Machine-learning estimates, not calculations

| Crystal | Theory | Remark | Work of separation [J/m²] |
|---|---|---|---|
| Ta₃B₂(110) deposited on FeAl₆(100) | surrogate r2SCAN+rVV10 | - | 3.88 |
| Pa(110) deposited on TbN(100) | surrogate r2SCAN+rVV10 | this method failed a lab check: work of separation | 3.02 |